crystal  space group  system  method  site-exchange energy for two neighboring atoms [eV]
NbNi6Ge  P-6m2, hexagonal  Ge/Ni site exchange, charge: 0  ML-DFT (r2SCAN)  1.18
PdAg2  C2/m, monoclinic  Ag/Pd site exchange, charge: 0  ML-DFT (r2SCAN)  0.03
NaNi5Ge3  Cmcm, orthorhombic  Ni/Ge site exchange, charge: 0  ML-DFT (r2SCAN)  1.54
CdZnMo3O8  P63mc  Zn and Cd on each other's sites, charge: 0  ML-r2SCAN+U  0.18
silicon disulfide  I-42d, tetragonal  S/Si site exchange, charge: 0  ML-DFT (r2SCAN)  6.76
BaZn2Sb2  P-3m1, trigonal  Ba/Zn site exchange, charge: 0  ML-r2SCAN+rVV10  3.53
Ca19In8C7  Pm-3m, cubic  Ca/In site exchange, charge: 0  ML-DFT (r2SCAN)  1.98
AlNi3  Pm-3m  Al and Ni on each other's sites, charge: 0  ML-DFT (r2SCAN)  1.16
Cr6W2Au4C3N  P6_3/mmc, hexagonal  Cr/Au site exchange, charge: 0  ML-DFT (r2SCAN)  2.18
ZrPtGa  P-62c  Ga and Pt on each other's sites, charge: 0  ML-DFT (r2SCAN)  1.27
Y2Zr2N3  C2/m, monoclinic  Y/Zr site exchange, charge: 0  ML-DFT (r2SCAN)  0.86
HfPd2W7Au5  Imm2, orthorhombic  Au/Pd site exchange, charge: 0  ML-DFT (r2SCAN)  -0.17
ScZn  Fd-3m  Sc and Zn on each other's sites, charge: 0  ML-DFT (r2SCAN)  1.83
AgInS2  I-42d  Ag and In on each other's sites, charge: 0  ML-DFT (r2SCAN)  1.21
ThCo  Pm-3m  Co and Th on each other's sites, charge: 0  ML-DFT (r2SCAN)  4.18
SrPt  P4/mmm, tetragonal  Sr/Pt site exchange, charge: 0  ML-DFT (r2SCAN)  5.00
Fe2P2S6  P2_1/c, monoclinic  P/S site exchange, charge: 0  ML-DFT (r2SCAN)  3.19
Ga4As3P  P-43m, cubic  As/Ga site exchange, charge: 0  ML-DFT (r2SCAN)  2.84
TaCo4Ni8Ir5  Cmcm, orthorhombic  Ta/Ni site exchange, charge: 0  ML-DFT (r2SCAN)  0.54
BaTa6O16  Amm2, orthorhombic  Ta/O site exchange, charge: 0  ML-DFT (r2SCAN)  8.03
CoSi3  I4/mmm, tetragonal  Si/Co site exchange, charge: 0  ML-DFT (r2SCAN)  2.41
Ru5SnP  P4/mmm  Ru and Sn on each other's sites, charge: 0  ML-DFT (r2SCAN)  0.96
scheelite-type lutetium orthophosphate  -  Lu/P site exchange, charge: 0  ML-DFT (r2SCAN)  6.14
titanium nickel tin  F-43m, cubic  Sn/Ti site exchange, charge: 0  ML-DFT (r2SCAN)  3.74
Al2SbP  I-42d, tetragonal  P/Sb site exchange, charge: 0  ML-r2SCAN+rVV10  0.01
Na4LiZn2I3Cl6  C2/c, monoclinic  Li/Zn site exchange, charge: 0  ML-r2SCAN+rVV10  0.60
Mn3Ca9Hf  P6_3/mmc, hexagonal  Ca/Hf site exchange, charge: 0  ML-DFT (r2SCAN)  0.86
CaZn2Sb2  Pnma, orthorhombic  Sb/Zn site exchange, charge: 0  ML-r2SCAN+rVV10  2.31
Rb7LiSi15Ge  Pca2_1, orthorhombic  Si/Li site exchange, charge: 0  ML-DFT (r2SCAN)  1.76
YMg2Cu3  P6_3/mmc, hexagonal  Mg/Cu site exchange, charge: 0  ML-DFT (r2SCAN)  0.69
SnGe3Co4  R3m  Ge and Sn on each other's sites, charge: 0  ML-r2SCAN+rVV10  -0.28
Ba6Sc2Mg  C2/m  Ba and Sc on each other's sites, charge: 0  ML-DFT (r2SCAN)  0.57